Machine-learning estimates, not calculations

{"formula": "hexagonal AuSn(10-10) with a L12 trinickel silicide (111) overlayer", "xc": "ML-estimated r²SCAN+rVV10", "W_sep [J/m^2]": 2.14}
{"formula": "α-W(110) with an orthorhombic Pd7Se4(010) overlayer", "xc": "ML-estimated r²SCAN+rVV10", "W_sep [J/m^2]": 3.45}
{"formula": "P-31c Ti3O(0001) on Fm-3m HfB12(111)", "xc": "ML-estimated r²SCAN+rVV10", "W_sep [J/m^2]": 8.7}
{"formula": "orthorhombic potassium trisulfide (010) with an orthorhombic zinc silicon nitride (010) overlayer", "xc": "ML-estimated r²SCAN+rVV10", "W_sep [J/m^2]": 0.95}
{"formula": "Ce(111) on PdSi(111) (MnP structure)", "xc": "ML-estimated r²SCAN+rVV10", "remark": "this method has passed no lab check, and failed one on pairs that react", "W_sep [J/m^2]": 2.95}
{"formula": "hexagonal chromium aluminum carbide (0001) with a CuAu-I-type platinum manganese (110) overlayer", "xc": "ML-estimated r²SCAN+rVV10", "W_sep [J/m^2]": 4.84}
{"formula": "R-3m Bi3Se4(0001) on R-3m KDyS2(10-11)", "xc": "ML-estimated r²SCAN+rVV10", "remark": "this method failed a lab check: work of separation", "W_sep [J/m^2]": 0.38}
{"formula": "rhombohedral yttrium oxyfluoride (0001) with a rhombohedral arsenic(0001) overlayer", "xc": "ML-estimated r²SCAN+rVV10", "remark": "this method failed a lab check: work of separation", "W_sep [J/m^2]": 0.43}
{"formula": "orthorhombic strontium zinc oxide (001) with a cubic rubidium hexachloroplatinate (111) overlayer", "xc": "ML-estimated r²SCAN+rVV10", "W_sep [J/m^2]": 0.7}
{"formula": "cubic Laves phase HfMo2(110) with a hexagonal technetium(10-10) overlayer", "xc": "ML-estimated r²SCAN+rVV10", "W_sep [J/m^2]": 5.11}
{"formula": "CaFe2O4-type strontium yttrium oxide (001) with an orthorhombic Ag2BaSnS4(001) overlayer", "xc": "ML-estimated r²SCAN+rVV10", "W_sep [J/m^2]": 0.62}
{"formula": "hexagonal indium nitride (0001)A with a cubic thorium mononitride (111) overlayer", "xc": "ML-estimated r²SCAN+rVV10", "remark": "this method failed a lab check: work of separation", "W_sep [J/m^2]": 3.78}